crystal; space group; method; m_pol (holes) [m₀]
Al3Ga5As4S6; I4mm; ML-r2SCAN+rVV10 and r2SCAN; 1.12
MgSi2B12; Imma; ML-DFT (r2SCAN); 1.45
CoH6C4O6; P2_1/c; ML-DFT (r2SCAN); 10.8
Mg2EuNbO6; Fm-3m; ML-DFT (r2SCAN); 4.4
ZnScAlS4; Imma; ML-DFT (r2SCAN); 0.90
Y9Cr5Ga10O36; C222; ML-DFT (r2SCAN); 8.8
SrAs; P-62m; ML-r2SCAN+rVV10 and r2SCAN; 0.71
Sm3GaS6; Pnnm; ML-DFT (r2SCAN); 1.39
GeSe; Pnma; ML-r2SCAN+rVV10 and r2SCAN; 0.67
HgCd2Se3; Fdd2; ML-DFT (r2SCAN); 0.63
C18H16N2O4; P-1; ML-DFT (r2SCAN); 7.9
SrLaInSeS3; Pnma; ML-DFT (r2SCAN); 1.47
CdScAlS4; Imma; ML-DFT (r2SCAN); 0.97
Mg2As2Se6; R-3; ML-r2SCAN+rVV10 and r2SCAN; 1.20
Na2Si4GeSe2S5; Cm; ML-r2SCAN+rVV10 and r2SCAN; 2.63
Y2BiP3Se9; P2_12_12_1; ML-r2SCAN+rVV10 and r2SCAN; 1.98
Mg2HgTe3; Imm2; ML-DFT (r2SCAN); 0.71
double perovskite barium indium tantalate; -; ML-DFT (r2SCAN); 5.8
NbRhSn; F-43m; ML-DFT (r2SCAN); 0.67
LiCuZnIn2Te5; P1; ML-r2SCAN+rVV10 and r2SCAN; 0.43
MgBeSiB5; Cmce; ML-DFT (r2SCAN); 0.95
Ge2BeSnS4; I-42m; ML-DFT (r2SCAN); 0.52
natrite (soda ash); -; ML-r2SCAN+rVV10 and r2SCAN; 14.1
Zn2Ca2BiAsO; I4mm; ML-r2SCAN+rVV10 and r2SCAN; 0.344